Surrogate-model predictions

Formula  Method  Remark  Work per unit area to separate the interface into two free surfaces [J/m^2]
Im-3m Cr(100) on Im-3m Cs(110)  ML-predicted r2SCAN+rVV10  -  0.6
P63/mmc Ta3AlC2(0001) on I41/amd Sn(110)  ML-predicted r2SCAN+rVV10  -  3.1
trigonal La2O3(0001) covered by orthorhombic KAs(001)  ML-predicted r2SCAN+rVV10  -  0.4
tetragonal PrSF(001) covered by rhombohedral NiS(02-21)  ML-predicted r2SCAN+rVV10  this method failed a lab check: work of separation  0.8